Estimated by a model fitted to DFT

{"compound": "HfO2", "space_group": "Pca21", "system": "single Zr atom replacing Hf and substitutional Re on the Hf site on neighbouring sites", "method": "ML-estimated HSE06", "stabilization energy of the pair in Re_Hf(0) + Zr_Hf(0) → Re_Hf–Zr_Hf(0) [eV]": 0.01}
{"compound": "c-Si", "system": "defect pair of a vanadium interstitial defect and a K interstitial defect", "method": "ML-HSE06 hybrid DFT", "remark": "shallow levels aren't counted", "trap level E_t − E_v (+1/0) [eV]": 1.02}
{"compound": "wurtzite GaN", "system": "B on Ga's site next to Re on Ga's site", "method": "estimated HSE06", "binding energy with pair and constituents neutral [eV]": 0.26}
{"compound": "cubic Sc2O3", "system": "B at a Sc site next to the Sc vacancy", "method": "ML-predicted HSE06", "remark": "shallow levels aren't counted", "0/-1 charge-state transition energy above the VBM [eV]": 1.84}
{"compound": "beta-Ga2O3", "space_group": "C2/m", "system": "nearest-neighbour pair of the Ni_i defect and the Na-on-Ga substitution", "method": "ML-estimated HSE06", "binding energy associated with Na_Ga(-2) + Ni_i(+1) → Na_Ga–Ni_i(-1) [eV]": 1.32}
{"compound": "4H-SiC", "space_group": "P63mc", "system": "nearest-neighbor pair of substitutional Pd on the C sublattice and Be on the C site", "method": "ML-estimated HSE06", "remark": "shallow levels aren't counted", "0/-1 level, VBM-referenced [eV]": 1.7}
{"compound": "GaSb", "space_group": "F-43m", "system": "vacancy-mediated titanium diffusion, zinc-blende, on Ga's site, paired with a vacancy of Ga, charge -1", "method": "ML-estimated r2SCAN", "rate-limiting migration barrier [eV]": 1.69}
{"compound": "hafnon, HfSiO4", "system": "Mn on Si's site next to interstitial Be", "method": "estimated HSE06", "remark": "shallow levels aren't counted", "ε(+2/+1) − E_V [eV]": 1.72}
{"compound": "InGaZnO4", "space_group": "P2/m", "system": "Lu on In's site next to S on O's site, an ordered alloy", "method": "surrogate HSE06", "remark": "shallow levels aren't counted", "ε(+2/0) referenced to the valence band edge [eV]": 1.21}
{"compound": "θ-Al2O3", "system": "substitutional Ga on the Al site and As occupying one O site on neighbouring sites", "method": "estimated HSE06", "pair binding energy at total charge -1 [eV]": 0.34}
{"compound": "β-Si3N4", "space_group": "P63/m", "system": "In on Si's site next to P on Si's site", "method": "surrogate HSE06", "binding energy of the complex formed via In_Si(-1) + P_Si(-3) → In_Si–P_Si(-4) [eV]": -1.21}
{"compound": "wurtzite ZnO", "space_group": "P63mc", "system": "Nb at a site normally held by Zn immediately neighbouring the P_O substitutional defect", "method": "ML-estimated HSE06", "remark": "shallow levels aren't counted", "thermodynamic charge transition level (+2/+1) from the valence band [eV]": 2.07}
{"compound": "monoclinic ZrO2", "space_group": "P21/c", "system": "B atom occupying a Zr site paired with Ca substituting for Zr", "method": "ML-HSE06", "remark": "shallow levels aren't counted", "+1/0 level relative to the VBM [eV]": 0.78}
{"compound": "wurtzite AlN", "space_group": "P63mc", "system": "1NN complex of substitutional Ga on the Al site with a single H interstitial", "method": "ML-estimated HSE06", "remark": "shallow levels aren't counted", "ε(+1/-1) − E_V [eV]": 3.28}
{"compound": "zinc-blende GaP", "space_group": "F-43m", "system": "O-on-P substitution next to the Be_i defect", "method": "ML-HSE06", "remark": "shallow levels aren't counted", "+1/-1 level, VBM-referenced [eV]": 1.78}
{"compound": "diamond", "system": "0 state of the B interstitial", "method": "surrogate r2SCAN", "migration enthalpy [eV]": 1.17}
{"compound": "hexagonal La2O3", "system": "complex of Hf substituting for La and a Co interstitial", "method": "ML-estimated HSE06", "remark": "shallow levels aren't counted", "transition level above valence band (0/-1) [eV]": 4.93}
{"compound": "bixbyite In2O3", "space_group": "Ia-3", "system": "Ba_In-H_i complex", "method": "surrogate HSE06", "reaction energy gain for Ba_In(-1) + H_i(+1) → Ba_In–H_i(0) [eV]": 0.75}
{"compound": "zinc-blende GaAs", "system": "Se on As's site next to Sn on Ga's site", "method": "ML-estimated HSE06", "binding energy (positive if they attract) (Se_As(+1) + Sn_Ga(+1) + 2 e⁻ → Se_As–Sn_Ga(0)) [eV]": 0.16}
{"compound": "α-quartz SiO2", "system": "F_i-Li_i pair", "method": "ML-HSE06", "remark": "shallow levels aren't counted", "ε(0/-2) − E_V [eV]": 7.61}
{"compound": "diamond-cubic Ge", "system": "Zn in place of one Ge atom next to Zn substituting for Ge", "method": "estimated HSE06", "charge-conserving binding energy for Zn_Ge(-2) + Zn_Ge(-2) + 3 h⁺ → Zn_Ge–Zn_Ge(-1) [eV]": -0.11}
{"compound": "HfZrO4", "space_group": "Pc", "system": "nearest-neighbor pair of an O atom at an interstitial site and substitutional Si on the Hf sublattice, an ordered alloy", "method": "ML-predicted HSE06", "remark": "shallow levels aren't counted", "ε(+1/0) above the valence band maximum [eV]": 1.14}
{"compound": "zinc-blende ZnS", "system": "first-neighbour pair formed by C on the Zn sublattice and interstitial F", "method": "ML-predicted HSE06", "binding energy with pair and constituents neutral [eV]": 2}
{"compound": "alpha-quartz GeO2", "space_group": "P3121", "system": "Ti-on-Ge substitution as a nearest neighbour of the Cd_Ge substitutional defect", "method": "ML-predicted HSE06", "remark": "shallow levels aren't counted", "transition level below conduction band (0/-1) [eV]": 3.44}